Rough figures, taken from calculations and perturbed at random

Task: estimate the approximate hybrid DFT (HSE06) result for a nearest-neighbor Ba_Hf–Sn_Hf pair in m-hafnium oxide (remark: some electrons of Ba_Hf–Sn_Hf(-4) may be the host's own; the host may rearrange around Ba_Hf–Sn_Hf(-4)).
Answer: (-2/-4) CTL below the CBM 0.2 eV

Q: What does approximate hybrid DFT (HSE06) give for O vacancy in rhombohedral LaAlO3 [R-3c]?
A: The (+2/+1) CTL below the CBM is 1.74 eV.